Machine-learning estimates, not calculations

At the ML-r2SCAN+rVV10 level, the P6_3/mmc Ti2InN (0001)/Fm-3m La (111) interface shows a work per unit area to separate the interface into two free surfaces of 2.76 J/m^2.
At the ML-r2SCAN+rVV10 level, the Fe (110)/NbN (110) interface (remark: this method has passed no lab check, and failed one on pairs that react) shows a reversible work per unit area to separate the interface into two free surfaces of 4 J/m^2.
At the ML-r2SCAN+rVV10 level, the Fm-3m Rb2TeCl6 (100)/I4_1/a CaZnF4 (001) interface shows a work per unit area to separate the interface into two free surfaces of 0.26 J/m^2.
According to ML-r2SCAN+rVV10, the Zn (0001)/brookite-type TiO2 (110) interface (remark: this method failed a lab check: a work of adhesion's change between two substrates) has a reversible work per unit area to separate the interface into two free surfaces of 0.54 J/m^2.
At the ML-r2SCAN+rVV10 level, the Cu (001)/Ca-terminated CaSnO3 (010) interface (remark: this method failed a lab check: a work of adhesion's change between two substrates) shows a reversible work per unit area to separate the interface into two free surfaces of 1.11 J/m^2.
At the ML-r2SCAN+rVV10 level, P4/mmm FePt(100) on I-43d Bi4Ge3O12(110) (remark: this method failed a lab check: work of separation) shows a work per unit area to separate the interface into two free surfaces of 1.59 J/m^2.
At the ML-r2SCAN+rVV10 level, the Fm-3m LaBi (100)/I4/mcm Hf2Si (001) interface shows a work per unit area to separate the interface into two free surfaces of 2.2 J/m^2.
According to ML-r2SCAN+rVV10, the P-6m2 MoC (10-10)/P2_1/c TlAsS2 (001) interface (remark: this method failed a lab check: work of separation) has a work per unit area to separate the interface into two free surfaces of 0.68 J/m^2.